1. GaAu2Sb in P-1: ML-r2SCAN meta-GGA estimated energy gap 0.00 eV
2. Dy2Ti3O9 in P63/m, (11-20) surface: ML-r2SCAN meta-GGA E_surf 0.91 J/m²
3. β-Al0.25In0.25Ga1.5O3/β-In0.25Ga1.75O3 on β-Al0.25In0.25Ga1.5O3(010): an ML model of a dielectric-dependent hybrid+SOC (remark: this method failed a lab check) VBM of β-Al0.25In0.25Ga1.5O3 relative to β-In0.25Ga1.75O3 0.05 eV
4. amorphous N49Mg32Sr19 oxide: ML-r²SCAN+rVV10 (remark: a learned potential made the glass) E-modulus 54 GPa
5. CsTi2N7O6 in P-1, no. 2: ML-r2SCAN meta-GGA hole effective mass 10.2 m₀
6. MgTl3Si5Ag2 in Cmc21, no. 36, (110) slab: ML-r2SCAN meta-GGA WF 3.99 eV
7. MgNiZrO4 in P1, no. 1, one nickel and one zirconium atom with their lattice sites swapped, charge: 0: ML-r²SCAN+U E_f (close antisite pair) 0.86 eV
8. SnS2 monolayer supported on ZrSiSe: ML-r²SCAN+rVV10 with HSE06 band edges (remark: this method failed a lab check) Ec − EF at the interface 0.28 eV
9. Zr2CdTl in P4/mmm, no. 123, (001) slab: ML-r2SCAN meta-GGA E_surf 1.43 J/m²
10. BL InS: ML-r²SCAN+rVV10 (remark: this method failed a lab check) separation energy per unit area 0.244 J/m²
11. arsenene monolayer supported on Ni(111): ML-r²SCAN+rVV10 with HSE06 band edges (remark: this method failed a lab check) Ec − EF at the interface 0.86 eV
12. amorphous Te36Ti35Zn16La13 oxide: ML-r2SCAN meta-GGA (remark: a learned potential made the glass) static dielectric constant ε0 22.1
13. RbScF4 in C2/c, neutral Rb vacancy, Rb-rich: ML-r2SCAN meta-GGA defect formation energy 7.77 eV
14. YbBO3 in P-1, no. 2: ML-r2SCAN meta-GGA shear elastic modulus 59 GPa
15. ErH2/diamond(111) Schottky contact: ML-r²SCAN with HSE06 band edges (remark: this method failed a lab check; 4f levels left out) Ec − EF at the interface 4.31 eV
16. Zr2TiMn3Te9 in R-3, no. 148: ML-r²SCAN+rVV10 shear elastic modulus 24.9 GPa
17. Sb2F7 in P21/m, no. 11, H at an interstitial site (H_i): an ML model of the study of a defect (r²SCAN+rVV10, against HSE06's band edges) (remark: further charges may be stable) E_f(defect) at EF = (EV + EC)/2 for the most favorable chemical potentials 0.85 eV
18. Cu(111)/TiSi2(001) (C49 structure): ML-r²SCAN+rVV10 (remark: this method failed a lab check) interface separation energy 3.10 J/m²
19. amorphous La0.55Si0.45O1.5N0.15: ML-r2SCAN meta-GGA (remark: a learned potential made the glass) estimated E_gap (incl. tail states) 3.83 eV
20. Cd2B9N9 in P2/m, no. 10, (101) slab: ML-r2SCAN meta-GGA E_surf 1.11 J/m²
21. NbAu2/AlGaN2(0001) Schottky contact: ML-r²SCAN with HSE06 band edges (remark: this method failed a lab check) Ec − EF at the interface 1.21 eV
22. body-centered cubic Mo(111)/6H SiC(0001)B Schottky contact: ML-r²SCAN+rVV10 with HSE06 band edges (remark: this method failed a lab check) Ec − EF at the interface 0.88 eV
23. Sr14La30AlAg10Sn21 in P-62m: ML-r2SCAN meta-GGA E_form -0.67 eV per atom
24. AcHCl2 in P63/mmc, no. 194: ML-r²SCAN+rVV10 hole effective mass 3.2 m₀